Surrogate-model predictions

compound	symmetry	case	functional	remark	result
h-BN	P63/mmc	C on N's site next to Si on B's site	surrogate hybrid DFT (HSE06)	shallow levels aren't counted	transition level above valence band (-1/-2) 5.05 eV
bixbyite In2O3	Ia-3	Si-for-In substitution paired with Co at an interstitial site (Si_{In}–Co_{i})	ML-hybrid DFT (HSE06)	-	binding energy (positive if they attract) (Fermi level at the host's own trapped hole's level) -0.09 eV
GaSb-I	-	Ni-for-Ga substitution paired with a Si-for-Sb substitution (Ni_{Ga}–Si_{Sb})	ML-estimated hybrid DFT (HSE06)	-	binding energy (positive if they attract) (between neutral defects) -0.16 eV
c-Si	-	substitutional Co paired with Co at an interstitial site (Co_{Si}–Co_{i})	surrogate hybrid DFT (HSE06)	-	binding energy (positive if they attract) (Fermi level at the conduction band's bottom) 1.01 eV